| formula | symmetry | functional | E_f [eV per atom] |
|---|---|---|---|
| trigonal Ge2 Hf1 S6 | P-31m | ML-r2SCAN+rVV10 | -0.76 |
| Lu4CdSn14Te10S11 | R3 | ML-r2SCAN | -0.74 |
| orthorhombic Cu1 Mn1 Th1 | Imma | ML-r2SCAN | -0.05 |
| tetragonal Dy1 O4 Pa1 | P42/mmc | ML-r2SCAN | -3.92 |